The ML-estimated thermal conductivity exhibited by MnAsS3 is 4.2 W/(m K).